Learned estimates of DFT results for known or invented materials:

ML-r²SCAN gives Mg and Nb on each other's sites in tetragonal Ir4Nb3Mg8Y3 (No. 97) (charge: 0) a close anti-site pair energy of 0.7 eV.
ML-r2SCAN+rVV10 with HSE06 band edges predicts that the interface between Cu(111) and TiO2(100) (rutile type) has an n-type Schottky barrier height of 0.3 eV.